Surrogate-model predictions

MgO(100) on top of YSF(0001)
functional: ML-estimated r²SCAN+rVV10
ideal work of separation: 0.7 J m⁻²

Co(0001) on NaCl(001) (rock salt structure)
functional: ML-estimated r²SCAN+rVV10
remark: this method failed a lab check: a work of adhesion's change between two substrates
ideal work of separation: 0.49 J m⁻²

BaGeF$_6$(10-10) on top of TeO$_2$(110)
functional: ML-estimated r²SCAN+rVV10
ideal work of separation: 0.39 J m⁻²

body-centered cubic W(110) on top of YbHg(110)
functional: ML-estimated r²SCAN+rVV10
ideal work of separation: 2.95 J m⁻²

SiO$_2$(100) [P4$_1$2$_1$2] on top of Ca$_3$AsN(100)
functional: ML-estimated r²SCAN+rVV10
ideal work of separation: 3.83 J m⁻²

Mo$_3$Si(100) on top of Os(0001)
functional: ML-estimated r²SCAN+rVV10
ideal work of separation: 5.02 J m⁻²

LiI(110) on top of HfSe$_3$(10-1)
functional: ML-estimated r²SCAN+rVV10
ideal work of separation: 0.29 J m⁻²

KSmS$_2$(10-14) on top of SrCuAs(10-10)
functional: ML-estimated r²SCAN+rVV10
ideal work of separation: 0.96 J m⁻²

ScNi$_2$(111) on top of TiAl(110)
functional: ML-estimated r²SCAN+rVV10
ideal work of separation: 4.01 J m⁻²

hexagonal GaN(10-10) on top of NdAlO$_3$(10-11)
functional: ML-estimated r²SCAN+rVV10
ideal work of separation: 1.46 J m⁻²

Pm-3m NdHg(100) on I4/mmm Sr4As2O(001)
functional: ML-estimated r²SCAN+rVV10
remark: this method failed a lab check: work of separation
ideal work of separation: 1.06 J m⁻²

Li(110) on top of Al-terminated Ta$_2$AlC(0001)
functional: ML-estimated r²SCAN+rVV10
remark: this method has passed no lab check, and failed one on pairs that react
ideal work of separation: 1.94 J m⁻²